# Learned estimates of DFT results for possibly hypothetical materials

ML-r2SCAN+rVV10 run on C2/c Nb2O5(001) on Pnma TiSi(001) finished: closest atomic contact across the interface = 1.84 Å